Approximate values from a learned model for possibly hypothetical materials (not simulated directly).

[ML-r²SCAN+U+rVV10] Cs3HgMn2Cl9 (P-1): estimated E_gap = 2.2 eV
[ML-r²SCAN+U+rVV10] Ba2Ca2Lu2UNbO12 (P-4, no. 81): estimated E_gap = 1.7 eV
[ML-DFT (r2SCAN)] CaYGa3Au7 (Ibam, no. 72): estimated E_gap = 0.0 eV
[ML-DFT (r2SCAN)] Ag2PdInSe4 (I-42m, no. 121): estimated E_gap = 0.0 eV